# Machine-learning estimates for possibly hypothetical materials

Q: What does ML-r²SCAN give for lanthanum aluminum oxide (La₃AlO₆) (Cmc2₁)?
A: The estimated band gap is 4.77 eV.

Task: estimate the ML-HSE06 with spin–orbit coupling result for the GaAs₁₋ₓSbₓ (x = 0.3125)/ZnSe₁₋ₓTeₓ (x = 0.5) heterojunction on Hg₀.₃₇₅Zn₀.₆₂₅Se(001) (remark: this method failed a lab check).
Answer: hole barrier from the first layer into the second 0.68 eV